Estimates for ideal, clean interfaces

ML-predicted r2SCAN+rVV10 gives P4$_{2}$/mnm MoO$_{2}$(100)/Fm-3m Ar(110) (remark: this method failed a lab check: work of separation) a work of separation of 0.2 J/m².
ML-predicted r2SCAN+rVV10 predicts that I4$_{1}$/amd Mo$_{2}$N(101)/Pmmn Ag$_{3}$Sn(021) has a work of separation of 3.2 J/m².
ML-predicted r2SCAN+rVV10 gives Fm-3m Co(110)/P4/nmm CaHCl(001) (remark: this method failed a lab check: work of separation) a work of separation of 0.4 J/m².
ML-predicted r2SCAN+rVV10 gives Fm-3m RbI(100) on I-42m Cu2ZnSiTe4(001) a work of separation of 0.3 J/m².
ML-predicted r2SCAN+rVV10 predicts that Pnma TiB(210) on Fm-3m AgCl(100) (remark: this method failed a lab check: work of separation) has a work of separation of 1.6 J/m².
ML-predicted r2SCAN+rVV10 gives Pnma TiB(101)/Fm-3m Ca(110) a work of separation of 2.3 J/m².
ML-predicted r2SCAN+rVV10 gives Fddd TiGe$_{2}$(010)/P-3m1 CaCd$_{2}$P$_{2}$(0001) (remark: this method failed a lab check: work of separation) a work of separation of 0.9 J/m².
ML-predicted r2SCAN+rVV10 predicts that the Mo(110)–molybdenum disilicide-structured MoSi$_{2}$(101) interface (remark: this method has passed no lab check, and failed one on pairs that react) has a work of separation of 4.4 J/m².
ML-predicted r2SCAN+rVV10 gives Pm-3m Ca$_{3}$PN(110)/I4$_{1}$/amd ScVO$_{4}$(101) a work of separation of 1.8 J/m².
ML-predicted r2SCAN+rVV10 predicts that I4/mmm In(101) on Fm-3m Ac(100) has a work of separation of 1.7 J/m².
ML-predicted r2SCAN+rVV10 predicts that I-42d AgAlS$_{2}$(110)/P4$_{2}$/mnm GeO$_{2}$(110) has a work of separation of 0.7 J/m².
ML-predicted r2SCAN+rVV10 predicts that the Ni(001)–Al-terminated 312 MAX-structured Ti$_{3}$AlC$_{2}$(0001) interface (remark: this method has passed no lab check, and failed one on pairs that react) has a work of separation of 4.5 J/m².
ML-predicted r2SCAN+rVV10 predicts that the Be(0001)–TaN(001) (rock salt type) interface (remark: this method has passed no lab check, and failed one on pairs that react) has a work of separation of 2.6 J/m².
ML-predicted r2SCAN+rVV10 gives C2/m CoGe(110)/P6/mmm VB$_{2}$(10-12) a work of separation of 4.2 J/m².
ML-predicted r2SCAN+rVV10 predicts that Aea2 Si$_{2}$CN$_{4}$(100)/Fm-3m NaI(100) has a work of separation of 0.5 J/m².
ML-predicted r2SCAN+rVV10 predicts that Rh(111) on NiGe(011) (MnP structure) (remark: this method has passed no lab check, and failed one on pairs that react) has a work of separation of 3.3 J/m².
ML-predicted r2SCAN+rVV10 predicts that Fm-3m Pt(111)/P-3m1 CaMg$_{2}$Bi$_{2}$(10-11) (remark: this method failed a lab check: work of separation) has a work of separation of 2.1 J/m².
ML-predicted r2SCAN+rVV10 predicts that P6$_{3}$/mmc Mo$_{2}$GaC(0001)/I4/mcm Zr$_{2}$Si(101) has a work of separation of 4.3 J/m².
ML-predicted r2SCAN+rVV10 gives Pm-3m CoAl(110)/F-43m ErAuSn(110) (remark: this method failed a lab check: work of separation) a work of separation of 2.9 J/m².
ML-predicted r2SCAN+rVV10 gives I41md TaAs(101) on P63/mmc Ti2AlN(0001) a work of separation of 4.1 J/m².
ML-predicted r2SCAN+rVV10 gives P6$_{3}$/mmc V$_{2}$GaC(0001)/Fm-3m ScB$_{12}$(111) a work of separation of 7.8 J/m².
ML-predicted r2SCAN+rVV10 gives P6$_{3}$/mmc Dy(0001)/P4/nmm ZrSiS(001) a work of separation of 2.1 J/m².
ML-predicted r2SCAN+rVV10 predicts that R-3m RbPrSe$_{2}$(10-11)/I-42d MgGeAs$_{2}$(110) has a work of separation of 0.4 J/m².
ML-predicted r2SCAN+rVV10 gives the Ca(111)–Ta-terminated ε-Fe2N-structured Ta$_{2}$N(0001) interface (remark: this method has passed no lab check, and failed one on pairs that react) a work of separation of 2.5 J/m².